At the ML-r²SCAN level, a-GeSrOx (Ge:Sr = 55:45) (remark: a learned potential made the glass) shows a formation energy per atom of -2.59 eV atom⁻¹.

According to ML-r²SCAN+D3, a-Si–Sb (24 at.% Si and 76 at.% Sb) (remark: a learned potential made the glass) has a formation energy per atom of 0.02 eV atom⁻¹.

According to ML-r²SCAN, a-Sc-Si-O-N (cation ratio Sc:Si = 52:48, N/(N+O) = 0.23) (remark: a learned potential made the glass) has a formation energy per atom of -2.82 eV atom⁻¹.

At the ML-r²SCAN+D3 level, amorphous As17Si7Se61Te15 (remark: a learned potential made the glass) shows a formation energy per atom of -0.06 eV atom⁻¹.

According to ML-r²SCAN+D3, a-Y–Sb–Te–Se (8 at.% Y, 9 at.% Sb, 24 at.% Te and 59 at.% Se) (remark: a learned potential made the glass) has a formation energy per atom of -0.17 eV atom⁻¹.

According to ML-r²SCAN, a-Al-Si-O-N (cation ratio Al:Si = 54:46, N/(N+O) = 0.39) (remark: a learned potential made the glass) has a formation energy per atom of -2.23 eV atom⁻¹.

At the ML-r²SCAN level, amorphous Si70Ba16Al14 oxynitride with 27% N (remark: a learned potential made the glass) shows a formation energy per atom of -2.47 eV atom⁻¹.

According to ML-r²SCAN+D3, a-Ge–Te–Se (19 at.% Ge, 15 at.% Te and 66 at.% Se) (remark: a learned potential made the glass) has a formation energy per atom of -0.07 eV atom⁻¹.

At the ML-r²SCAN+D3 level, a-Ge–Si–S (26 at.% Ge, 28 at.% Si and 46 at.% S) (remark: a learned potential made the glass) shows a formation energy per atom of -0.28 eV atom⁻¹.

According to ML-r²SCAN+D3, amorphous S24Si14Sb12Se40Te10 (remark: a learned potential made the glass) has a formation energy per atom of -0.27 eV atom⁻¹.

At the ML-r²SCAN+D3 level, amorphous Ge12As8S57Te23 (remark: a learned potential made the glass) shows a formation energy per atom of -0.06 eV atom⁻¹.

According to ML-r²SCAN+D3, a-Si–Sb–Se–S (11 at.% Si, 5 at.% Sb, 15 at.% Se and 69 at.% S) (remark: a learned potential made the glass) has a formation energy per atom of -0.15 eV atom⁻¹.

At the ML-r²SCAN level, a-SiSrTiOx (Si:Sr:Ti = 53:31:16) (remark: a learned potential made the glass) shows a formation energy per atom of -3.12 eV atom⁻¹.

According to ML-r²SCAN+D3, a-As–S (69 at.% As and 31 at.% S) (remark: a learned potential made the glass) has a formation energy per atom of 0.04 eV atom⁻¹.

At the ML-r²SCAN level, amorphous silicon scandium titanium oxide (Sc/(Si+Sc+Ti) = 0.17, Ti/(Si+Sc+Ti) = 0.04) (remark: a learned potential made the glass) shows a formation energy per atom of -3.03 eV atom⁻¹.

According to ML-r²SCAN, a-SrLaOx (Sr:La = 52:48) (remark: a learned potential made the glass) has a formation energy per atom of -2.95 eV atom⁻¹.

At the ML-r²SCAN+D3 level, a-Ge–Te–Se (23 at.% Ge, 64 at.% Te and 13 at.% Se) (remark: a learned potential made the glass) shows a formation energy per atom of 0.04 eV atom⁻¹.

According to ML-r²SCAN+D3, a-Ge–Si–As–Se–S (5 at.% Ge, 28 at.% Si, 17 at.% As, 43 at.% Se and 7 at.% S) (remark: a learned potential made the glass) has a formation energy per atom of -0.25 eV atom⁻¹.

At the ML-r²SCAN level, a-Si-La-O-N (cation ratio Si:La = 69:31, N/(N+O) = 0.23) (remark: a learned potential made the glass) shows a formation energy per atom of -2.71 eV atom⁻¹.

According to ML-r²SCAN, a-Si-Al-O-N (cation ratio Si:Al = 59:41, N/(N+O) = 0.33) (remark: a learned potential made the glass) has a formation energy per atom of -2.29 eV atom⁻¹.

At the ML-r²SCAN level, a-ScSiMgTaOx (Sc:Si:Mg:Ta = 45:24:19:12) (remark: a learned potential made the glass) shows a formation energy per atom of -3.25 eV atom⁻¹.

According to ML-r²SCAN+D3, a-Ga–Si–Te–S (5 at.% Ga, 7 at.% Si, 79 at.% Te and 9 at.% S) (remark: a learned potential made the glass) has a formation energy per atom of -0.01 eV atom⁻¹.

At the ML-r²SCAN level, a-Si-Y-O-N (cation ratio Si:Y = 80:20, N/(N+O) = 0.4) (remark: a learned potential made the glass) shows a formation energy per atom of -2.26 eV atom⁻¹.

According to ML-r²SCAN, amorphous Si89Ti11 oxide (remark: a learned potential made the glass) has a formation energy per atom of -2.94 eV atom⁻¹.

At the ML-r²SCAN level, amorphous Sb90Sr6Sc4 oxynitride with 38% N (remark: a learned potential made the glass) shows a formation energy per atom of -1.20 eV atom⁻¹.

At the ML-r²SCAN level, a-AlMgSiOx (Al:Mg:Si = 56:34:10) (remark: a learned potential made the glass) shows a formation energy per atom of -3.02 eV atom⁻¹.

According to ML-r²SCAN+D3, a-As–Te–Se (4 at.% As, 76 at.% Te and 20 at.% Se) (remark: a learned potential made the glass) has a formation energy per atom of 0.10 eV atom⁻¹.

At the ML-r²SCAN+D3 level, a-Ga–Si–S (3 at.% Ga, 9 at.% Si and 88 at.% S) (remark: a learned potential made the glass) shows a formation energy per atom of -0.16 eV atom⁻¹.

At the ML-r²SCAN level, amorphous La33Si33Al20Mg14 oxide (remark: a learned potential made the glass) shows a formation energy per atom of -3.27 eV atom⁻¹.

At the ML-r²SCAN+D3 level, a-Ge–As–Te–S (31 at.% Ge, 6 at.% As, 14 at.% Te and 49 at.% S) (remark: a learned potential made the glass) shows a formation energy per atom of -0.16 eV atom⁻¹.

According to ML-r²SCAN+D3, a-Ge–As–Se (41 at.% Ge, 20 at.% As and 39 at.% Se) (remark: a learned potential made the glass) has a formation energy per atom of -0.05 eV atom⁻¹.

According to ML-r²SCAN, a-SiAlLaOx (Si:Al:La = 41:38:21) (remark: a learned potential made the glass) has a formation energy per atom of -3.18 eV atom⁻¹.